Sr$_{12}$Be$_{3}$Sb$_{6}$Te$_{2}$S$_{4}$ (No. 160) was studied in ML-HSE06, where its estimated band gap equals 1.33 eV.